Neural-network predictions (not first-principles results):

The Mg_Al defect in CuAl3P2Se2 (space group P-4m2, tetragonal) (in the growth limit that most favours this defect) was studied in ML-r2SCAN with HSE06 band edges (remark: further charges may be stable), where its defect formation energy at the valence band maximum (q = -1) equals 1.71 eV.

the Zr-Pb-Bi compound Zr5Pb2Bi2 (space group Cmce, orthorhombic) was studied in ML-DFT-r2SCAN, where its interband contribution to ε2 at 3 eV equals 14.2.